Machine-learning estimates, not calculations

Compound, Method, Remark, Interfacial work of separation [J m⁻²]
Al(001) on Co-ended CoSi(111) (FeSi structure), surrogate r²SCAN+rVV10, "this method has passed no lab check, and failed one on pairs that react", 2.71
Lu(10-10) on a TbTe(100) substrate, surrogate r²SCAN+rVV10, -, 1.57
Pm-3m BaZrO3(110) on Fm-3m PbSe(100), surrogate r²SCAN+rVV10, -, 0.68
Ti3B4(001) on a CaNb2O4(010) substrate, surrogate r²SCAN+rVV10, this method failed a lab check: work of separation, 0.73
LaRhO3(110) on a hexagonal MoS2(0001) substrate, surrogate r²SCAN+rVV10, -, 0.9
NbGa3(001) on a tetragonal GeO2(100) substrate, surrogate r²SCAN+rVV10, this method failed a lab check: work of separation, 1.28
F-43m TaRuSb(110) on P21/c SrBiO3(10-1), surrogate r²SCAN+rVV10, -, 3.73
Na(110) on a WSi2(110) substrate, surrogate r²SCAN+rVV10, "this method has passed no lab check, and failed one on pairs that react", 1.37
CoAl(110) on a Sn-ended Ti2SnC(0001) substrate, surrogate r²SCAN+rVV10, "this method has passed no lab check, and failed one on pairs that react", 2.68
Ca(001) on LiTaO3(10−10) (lithium niobate structure), surrogate r²SCAN+rVV10, this method failed a lab check: a work of adhesion's change between two substrates, 1.4
R-3 MgPSe3(0001) on Fm-3m CdF2(111), surrogate r²SCAN+rVV10, -, 0.4
Pm-3n Nb3Ge(100) on 4H SiC(11-20), surrogate r²SCAN+rVV10, this method failed a lab check: work of separation, 3.53